These notes report only estimates from a machine-learned model of what the named methods would give, not calculations or measurements. Some random noise has been added.

Going by ML-r2SCAN, the interfacial dopant segregation energy for the HfGe/Si(001) interface with Sc at an interstitial site (remark: an idealized interface) should be about -3.2 eV.
For substitutional S on the Ge site placed at the Ta-on-Ge(110) interface (remark: an idealized interface), ML-r2SCAN gives the minimum segregation energy (interface minus semiconductor interior, at the most favourable site) as -3.6 eV.
The predicted bulk-to-interface transfer energy (dopant energy at the best interface site minus that in the semiconductor) for Mo3Ge (A15) on Si(110) with Al substituting for Si at the interface (remark: an idealized interface), using ML-r2SCAN, is -1.5 eV.
Based on ML-r2SCAN, the segregation energy for the N interstitial located at the Si(001)/Cu2As boundary (remark: an idealized interface) is estimated at about -0.2 eV.
If you need the segregation energy (minimum dopant energy over interface sites minus its energy within the semiconductor) for P at a site normally held by Ge at the interface between amorphous Ga2O3 and Ge(001) (remark: an idealized interface; a learned potential made the glass), ML-r2SCAN gives -0.87 eV.
ML-r2SCAN puts the bulk-to-interface segregation energy for Cl at an interstitial site at the interface between YZn and Si(110) (remark: an idealized interface) at -5.11 eV.
Our ML-r2SCAN estimate of the segregation energy (dopant energy at the best interface site minus that inside the semiconductor) for one Ti atom in an interstitial position located at the SiGe(001)/amorphous Ti0.6Zn0.4O1.6 boundary (remark: an idealized interface; a learned potential made the glass) is -3.50 eV.
Next is an extra Cu atom between lattice sites in the interfacial region of Sb (arsenic type)/Si(111) (remark: an idealized interface), where ML-r2SCAN puts the bulk-to-interface segregation energy at -1.58 eV.
Within ML-r2SCAN, the interfacial segregation energy (energy at the preferred interface site, taking the semiconductor interior as zero) for the Sb-on-Ge substitution at the plane of contact between amorphous Al2Si2O7 and Ge(001) (remark: an idealized interface; a learned potential made the glass) comes to -1.3 eV.
The ML-r2SCAN prediction for the segregation energy per atom (most stable interface position minus a position inside the semiconductor) of an interstitial Na atom at the buried interface of Cr3Ge-covered SiGe(001) (remark: an idealized interface) is -2.0 eV.
The entry for Ga at a site normally held by Si in the interfacial region of Ni3Sn4/Si(111) (remark: an idealized interface) records the ML-r2SCAN best-site segregation energy (interface minus semiconductor interior) as -1.03 eV.
This section concerns one Fe atom in an interstitial position at an interface site in the Gd/Si(001) stack (remark: an idealized interface), whose minimum segregation energy (interface minus semiconductor interior, at the most favourable site) in ML-r2SCAN is -2.45 eV.
Within the ML-r2SCAN approximation, the segregation energy per dopant atom for an extra Sc atom between lattice sites placed at the Ir2Si (Co2Si type)-on-Si(111) interface (remark: an idealized interface) takes the value -4.4 eV.
In this work, the segregation energy per atom (most stable interface position minus a position inside the semiconductor) for substitutional Zn at the plane of contact between Cu3Se2 and Si(110) (remark: an idealized interface) at the ML-r2SCAN level is -1.3 eV.
The entry for TaPd3 on Ge(001) with interstitial Fe at the interface (remark: an idealized interface) records the ML-r2SCAN segregation energy per dopant atom as -1.71 eV.
For interstitial C at an interface site in the Pd2Ge (Fe2P type)/SiGe(001) stack (remark: an idealized interface), ML-r2SCAN gives the interface segregation energy as -1.60 eV.
Result for an interface between TiN and Si(110) containing an extra Ni atom between lattice sites (remark: an idealized interface), ML-r2SCAN level, segregation energy (dopant energy at the best interface site minus that inside the semiconductor): -2.1 eV.
We report the ML-r2SCAN interfacial segregation energy (energy at the preferred interface site, taking the semiconductor interior as zero) for C at an interstitial site at the boundary between Ge(110) and a film of RhSi (remark: an idealized interface) as -1.96 eV.
